# Neural-network predictions

LaTa$_{3}$Al$_{5}$Rh$_{7}$ (space group P2/m) was studied in ML-r²SCAN, where its interband ε2 (1.5 eV) equals 25.6.